Neural-network predictions for possibly hypothetical materials (not simulated directly)

With ML-r2SCAN and r2SCAN+rVV10, we obtain for Rb2Pd3S4 (Fddd) a static ε_r of 9.7.

With ML-r²SCAN, we obtain for Al1 Gd1 O3 (Pnma, No. 62) a static ε_r of 18.6.

Calculations on As1 Ga3 O6 (P21, No. 4) with ML-r²SCAN yield a static ε_r of 11.6.

With ML-r²SCAN, we obtain for Cs2 O13 Ti6 (C2/m, No. 12) a static ε_r of 28.6.

Calculations on Be3 Cl1 Li4 P3 S12 (P-43n, No. 218) with ML-r²SCAN yield a static ε_r of 6.05.

With ML-r²SCAN, we obtain for Li3BiO4·6H2O (R3, No. 146) a static ε_r of 7.3.

Calculations on Fe1 Li1 O7 P2 (P21/c, No. 14) with ML-r2SCAN+U and HSE06 yield a static ε_r of 8.4.

With ML-HSEsol, we obtain for Mg4CdTe5 (I-4) a static ε_r of 7.7.

Calculations on Cu2 Ga2 S3 Te1 (C2, No. 5) with ML-r²SCAN yield a static ε_r of 11.0.

With ML-r²SCAN, we obtain for B1 Er1 Ge1 O5 (P31, No. 144) a static ε_r of 10.8.

With ML-r2SCANh, we obtain for Al2 Mg1 S4 (C2/m, No. 12) a static ε_r of 8.8.

With ML-r²SCAN, we obtain for Ag4 Hf3 O16 Sm4 Zr1 (Cm, No. 8) a static ε_r of 19.4.

With ML-r²SCAN, we obtain for AgZn3BS5 (P1) a static ε_r of 9.0.

Calculations on Bi15 F32 Na1 O8 (P1, No. 1) with ML-r2SCAN and r2SCAN+rVV10 yield a static ε_r of 29.0.

With ML-r2SCAN+U and HSE06, we obtain for C8H14N4O4 (P-1, No. 2) a static ε_r of 3.98.

Calculations on C6 Ga1 La1 (P63, No. 173) with ML-r²SCAN yield a static ε_r of 13.9.

With ML-r2SCAN+U and HSE06, we obtain for brownmillerite Sr2Fe2O5 (Pbcm, No. 57) a static ε_r of 17.6.

With ML-r²SCAN, we obtain for Be26 Ge1 S27 (F-43m, No. 216) a static ε_r of 8.4.

With ML-r²SCAN, we obtain for Mg2 N3 Ta1 (I4/m, No. 87) a static ε_r of 9.5.

Calculations on F1 Mg3 N3 Zn2 (P21/m, No. 11) with ML-HSE yield a static ε_r of 17.1.

With ML-HSE, we obtain for Hf3 O8 Sn1 (P2, No. 3) a static ε_r of 16.8.

With ML-r²SCAN, we obtain for Au1 Li3 Te3 (P42/mnm, No. 136) a static ε_r of 11.7.

Calculations on Cr2 O4 Si1 (Fddd, No. 70) with ML-r2SCAN+U and HSE06 yield a static ε_r of 8.5.

With ML-r2SCAN+rVV10, we obtain for I8 K2 Sr3 (C2/m, No. 12) a static ε_r of 5.23.